Estimates for ideal, clean interfaces

formula, functional, remark, result
Ag(111)–MoSi2(101) interface, surrogate r²SCAN+rVV10, "this method has passed no lab check, and failed one on pairs that react", reversible work per unit area to separate the interface into two free surfaces 2.32 J m⁻²
R-3m Ti5Al2C3(0001) on P-6m2 MoP(10-11), surrogate r²SCAN+rVV10, -, work per unit area to separate the interface into two free surfaces 4.5 J m⁻²
Nb2C(201) grown on AlTi4N3(0001), surrogate r²SCAN+rVV10, -, work per unit area to separate the interface into two free surfaces 4.63 J m⁻²
HfMo2(111) grown on Ti2GaC(0001), surrogate r²SCAN+rVV10, -, work per unit area to separate the interface into two free surfaces 5.48 J m⁻²
YSi(010) grown on MgI2(01-11), surrogate r²SCAN+rVV10, this method failed a lab check: work of separation, work per unit area to separate the interface into two free surfaces 0.78 J m⁻²
Pt3Sn(111)–LiYF4(101) interface, surrogate r²SCAN+rVV10, this method failed a lab check: a work of adhesion's change between two substrates, reversible work per unit area to separate the interface into two free surfaces 0.47 J m⁻²
ScGe2(010) grown on Pd3Te2(010), surrogate r²SCAN+rVV10, -, work per unit area to separate the interface into two free surfaces 2.61 J m⁻²
Ru(10-10) grown on La2Si2O7(001), surrogate r²SCAN+rVV10, this method failed a lab check: work of separation, work per unit area to separate the interface into two free surfaces 1.53 J m⁻²
MnPt(101) grown on La10Si8O3(10-10), surrogate r²SCAN+rVV10, -, work per unit area to separate the interface into two free surfaces 2.48 J m⁻²
P42/mnm MoO2(100) on Fm-3m SrF2(111), surrogate r²SCAN+rVV10, this method failed a lab check: work of separation, work per unit area to separate the interface into two free surfaces 0.47 J m⁻²
AgTaF6(001) grown on PbSe(100), surrogate r²SCAN+rVV10, -, work per unit area to separate the interface into two free surfaces 0.62 J m⁻²
Cmcm ZrSi2(001) on Pnma NaMgF3(001), surrogate r²SCAN+rVV10, this method failed a lab check: work of separation, work per unit area to separate the interface into two free surfaces 0.55 J m⁻²
Ti(0001) on KCl(001) (rock salt structure), surrogate r²SCAN+rVV10, this method failed a lab check: a work of adhesion's change between two substrates, reversible work per unit area to separate the interface into two free surfaces 0.53 J m⁻²
Ti3AlN(110) grown on trigonal SiO2(01-11), surrogate r²SCAN+rVV10, this method failed a lab check: work of separation, work per unit area to separate the interface into two free surfaces 2.78 J m⁻²
NbPd3(101) grown on SbI3(01-12), surrogate r²SCAN+rVV10, this method failed a lab check: work of separation, work per unit area to separate the interface into two free surfaces 2.45 J m⁻²
In(001) grown on BiFeO3(11-20), surrogate r²SCAN+rVV10, this method failed a lab check: work of separation, work per unit area to separate the interface into two free surfaces 1.01 J m⁻²